# Estimates from a network trained on simulations for materials that may not exist

ZnYNaTe₃ [Cmcm], Zn vacancy by ML-r2SCAN+rVV10 with HSE06 band edges (remark: further charges may be stable) -> (0/-) acceptor level above the valence band 0.2 eV
ZnSc₂Se₄ [Pnma], Mg substituting for Sc by ML-r2SCAN+rVV10 with HSE06 band edges (remark: further charges may be stable) -> (0/-) acceptor level above the valence band 0.0 eV
KCu4AsS4 [P21], Te on S's site by ML-DD-RSH-CAM (remark: further charges may be stable) -> (0/-) acceptor level above the valence band 2.3 eV
Ce₂WO₄(VO₄)₂ [Pbcn], W antisite on the Ce site by ML-r2SCAN with HSE06 band edges (remark: further charges may be stable) -> (0/-) acceptor level above the valence band 3.4 eV
AgZnGaTe3 [Cm], C on Te's site by ML-DD-RSH-CAM (remark: further charges may be stable) -> (0/-) acceptor level above the valence band 0.1 eV
Hg2GeAs2P2 [C2], As vacancy by ML-r2SCAN with HSE06 band edges (remark: further charges may be stable) -> (0/-) acceptor level above the valence band 0.3 eV
ZnP2 [C2/c], C on P's site by ML-HSE06 hybrid DFT (remark: further charges may be stable) -> (0/-) acceptor level above the valence band 0.3 eV
BiGaIr₂S₆ [P2₁/m], Sc substituting for Ga by ML-r2SCAN with HSE06 band edges (remark: further charges may be stable) -> (0/-) acceptor level above the valence band 1.6 eV
Be₂SiON₂ [Pmc2₁], Mg substituting for Be by ML-r2SCAN with HSE06 band edges (remark: further charges may be stable) -> (0/-) acceptor level above the valence band 6.1 eV
Mg₄Sb₂O [I4mm], Br substituting for O by ML-r2SCAN+rVV10 with HSE06 band edges (remark: further charges may be stable) -> (0/-) acceptor level above the valence band 1.4 eV
strontium nitride fluoride [Fd-3m], C substituting for N by ML-HSE06 hybrid DFT (remark: further charges may be stable) -> (0/-) acceptor level above the valence band 2.0 eV
Ag₃TaTe₄ [P-43m], Cu substituting for Ta by ML-HSE06 hybrid DFT (remark: further charges may be stable) -> (0/-) acceptor level above the valence band 0.5 eV